At the ML-r²SCAN level, Tb2Y3MgPt10Au6 in P-4 shows a plasma frequency of 3.59 eV.
According to ML-r2SCAN+rVV10, monolayer GaSe on PtTe2 has a unrelaxed work of separation of 0.24 J/m².